Properties predicted by machine learning for possibly hypothetical materials:

ML-HSE06 hybrid DFT run on F₃MgRb [No. 194], Ho_Mg center (remark: further charges may be stable; 4f levels left out) finished: (+/0) donor level above the valence band = 8.15 eV
ML-HSE06 hybrid DFT run on SeSr [No. 225], Fe_Sr center (remark: further charges may be stable) finished: (+/0) donor level above the valence band = 0.54 eV
ML-r²SCAN with HSE06 band edges run on Cd5SeS4 [Cmm2], interstitial Se (remark: further charges may be stable) finished: (+/0) donor level above the valence band = 0.53 eV
ML-r²SCAN with HSE06 band edges run on Sr3Al2O6 [P1], interstitial H (remark: further charges may be stable) finished: (+/0) donor level above the valence band = 3.41 eV
ML-HSE06 hybrid DFT run on O₈P₂Ra₃ [No. 166], Cl_O center (remark: further charges may be stable) finished: (+/0) donor level above the valence band = 4.56 eV
ML-r²SCAN+rVV10 with HSE06 band edges run on Ag₂CdSiTe₄ [No. 121], In_Cd center (remark: further charges may be stable) finished: (+/0) donor level above the valence band = 1.03 eV
ML-HSE06 hybrid DFT run on HfO₈Zr₃ [No. 121], Ga_Hf center (remark: further charges may be stable) finished: (+/0) donor level above the valence band = 1.03 eV
ML-r²SCAN with HSE06 band edges run on LiDyO2 [P21/c], Tm on Dy's site (remark: further charges may be stable; 4f levels left out) finished: (+/0) donor level above the valence band = 0.60 eV
ML-DD-RSH-CAM run on Cu₂NaS₄V [No. 40], F_S center (remark: further charges may be stable) finished: (+/0) donor level above the valence band = 0.52 eV
ML-r²SCAN with HSE06 band edges run on triclinic La₂O₉W₂, Hᵢ center (remark: further charges may be stable) finished: (+/0) donor level above the valence band = 3.69 eV
ML-HSE06 hybrid DFT run on BrC₂LaO₆ [No. 15], F_O center (remark: further charges may be stable) finished: (+/0) donor level above the valence band = 2.72 eV
ML-r²SCAN with HSE06 band edges run on AlN₄PZn₂ [No. 12], v_P center (remark: further charges may be stable) finished: (+/0) donor level above the valence band = 1.82 eV
ML-r²SCAN+rVV10 with HSE06 band edges run on Se₂Zr [No. 164], Nb_Zr center (remark: further charges may be stable) finished: (+/0) donor level above the valence band = 0.48 eV
ML-r²SCAN with HSE06 band edges run on AlInMgO₄ [No. 63], Si_Al center (remark: further charges may be stable) finished: (+/0) donor level above the valence band = 3.85 eV
ML-HSE06 hybrid DFT run on As₃Be₂PSn₂ [No. 5], Si_P center (remark: further charges may be stable) finished: (+/0) donor level above the valence band = 0.01 eV
ML-r²SCAN with HSE06 band edges run on NaPaS₄Tl₂ [No. 10], Yb_Pa center (remark: further charges may be stable) finished: (+/0) donor level above the valence band = 0.13 eV
ML-r²SCAN+rVV10 with HSE06 band edges run on BeCd₃Se₄ [No. 215], Er_Cd center (remark: further charges may be stable; 4f levels left out) finished: (+/0) donor level above the valence band = 2.09 eV
ML-HSE06 hybrid DFT run on N₃VZn₂ [No. 36], Zn_V center (remark: further charges may be stable) finished: (+/0) donor level above the valence band = 1.13 eV
ML-r²SCAN with HSE06 band edges run on Cd₄OS₃ [No. 215], N_O center (remark: further charges may be stable) finished: (+/0) donor level above the valence band = 0.48 eV
ML-HSE06 hybrid DFT run on CsSe₃Te [No. 14], Ba_Cs center (remark: further charges may be stable) finished: (+/0) donor level above the valence band = 1.04 eV
ML-r²SCAN with HSE06 band edges run on Ba₂O₁₆Zr₇ [No. 148], Nb_Zr center (remark: further charges may be stable) finished: (+/0) donor level above the valence band = 4.27 eV
ML-HSE06 hybrid DFT run on AgNa₃O₂ [No. 72], Mg_Na center (remark: further charges may be stable) finished: (+/0) donor level above the valence band = 2.06 eV
ML-r²SCAN with HSE06 band edges run on Mg₃N₄W [No. 31], Al_Mg center (remark: further charges may be stable) finished: (+/0) donor level above the valence band = 3.94 eV
ML-HSE06 hybrid DFT run on N₃Sr₂V [No. 64], Va_N center (remark: further charges may be stable) finished: (+/0) donor level above the valence band = 2.29 eV